Machine-learning estimates, not calculations

Task: estimate the ML-predicted r2SCAN+rVV10 result for Pd(111) deposited on MgB-terminated MgB2(10−14) (remark: this method has passed no lab check, and failed one on pairs that react).
Answer: interface separation energy 3.62 J m⁻²

Task: estimate the ML-predicted r2SCAN+rVV10 result for Pm-3m VRh3(100) on P42/ncm AuI(001) (remark: this method failed a lab check: work of separation).
Answer: work of separation per unit area 1.38 J m⁻²

Task: estimate the ML-predicted r2SCAN+rVV10 result for the Ni2Si(001)/PtAl(100) interface.
Answer: work of separation per unit area 3.03 J m⁻²

Q: What does ML-predicted r2SCAN+rVV10 give for the SiC(110) (F-43m)/rhombohedral LaAlO3(10-14) interface?
A: The work of separation per unit area is 3.22 J m⁻².

Q: What does ML-predicted r2SCAN+rVV10 give for the CuInO2(01-12)/ZrGeO4(112) interface?
A: The work of separation per unit area is 2.09 J m⁻².

Task: estimate the ML-predicted r2SCAN+rVV10 result for the VB2(10-12)/AgBr(110) interface (remark: this method failed a lab check: work of separation).
Answer: work of separation per unit area 1.85 J m⁻²

Q: What does ML-predicted r2SCAN+rVV10 give for the Zr5Al3C(10-11)/Pm(0001) interface?
A: The work of separation per unit area is 2.6 J m⁻².

Q: What does ML-predicted r2SCAN+rVV10 give for the PrCd(100)/Ni3C(11-23) interface?
A: The work of separation per unit area is 3.64 J m⁻².

Task: estimate the ML-predicted r2SCAN+rVV10 result for the RuO2(101)/RbF(100) interface (remark: this method failed a lab check: work of separation).
Answer: work of separation per unit area 0.51 J m⁻²

Task: estimate the ML-predicted r2SCAN+rVV10 result for the NiSi(001)/Pd3Te2(021) interface.
Answer: work of separation per unit area 2.54 J m⁻²

Task: estimate the ML-predicted r2SCAN+rVV10 result for the Bi(0001)/Sb2S3(100) interface (remark: this method failed a lab check: work of separation).
Answer: work of separation per unit area 0.25 J m⁻²

Q: What does ML-predicted r2SCAN+rVV10 give for the TlBiS2(0001)/CaAgAs(10-10) interface?
A: The work of separation per unit area is 1.06 J m⁻².

Task: estimate the ML-predicted r2SCAN+rVV10 result for the YB2(11-20)/Li3Sb(110) interface (remark: this method failed a lab check: work of separation).
Answer: work of separation per unit area 1.38 J m⁻²

Q: What does ML-predicted r2SCAN+rVV10 give for the NbP(001)/AgBr(100) interface (remark: this method failed a lab check: work of separation)?
A: The work of separation per unit area is 2.01 J m⁻².

Q: What does ML-predicted r2SCAN+rVV10 give for CoAl(110) deposited on HfC(110) (remark: this method has passed no lab check, and failed one on pairs that react)?
A: The interface separation energy is 4.04 J m⁻².

Task: estimate the ML-predicted r2SCAN+rVV10 result for the Co2MnSi(110)/GeSe(100) interface (remark: this method failed a lab check: work of separation).
Answer: work of separation per unit area 1.37 J m⁻²